Task: estimate the ML-r2SCAN with HSE06 band edges result for a Nb₃Ge/AlGaN₂ (101̄0) Schottky contact (remark: this method failed a lab check).
Answer: barrier height Φ_Bn 1.8 eV

Q: What does ML-r2SCAN+rVV10 give for C₇H₁₀NO₅P (space group #2)?
A: The conduction-band effective mass is 7 mₑ.

Task: estimate the ML-r2SCAN+rVV10 result for amorphous Al₂O₃-MgO-ZnO-Ga₂O₃ (molar ratio 24.8:40.5:28.8:5.9) (remark: a learned potential made the glass).
Answer: Young's modulus E 118 GPa

Task: estimate the ML-r2SCAN with hybrid band edges result for amorphous Ta2O5 on 4H-SiC (remark: a learned potential made the glass; this method failed a lab check).
Answer: conduction-band offset (Ta₂O₅ minus 4H-SiC) 0.4 eV

Q: What does ML-r2SCANh give for NbRbS₅ (space group #14)?
A: The ε_∞ is 5.1.

Q: What does ML-r²SCAN give for an Er₃Si₅/AlAs (110) Schottky contact?
A: The γ_int is 0.1 J/m2.

Task: estimate the ML-r²SCAN result for Eu2YNbO6 (space group P1) (at 300 K).
Answer: κ_L (isotopically pure) 3 W/m-K

Task: estimate the ML-r²SCAN result for amorphous Si₀.₃₉Ti₀.₃₄Sc₀.₂₇O₁.₃₁N₀.₃₇ (remark: a learned potential made the glass).
Answer: formation energy per atom (ΔE_f) -2.7 eV/atom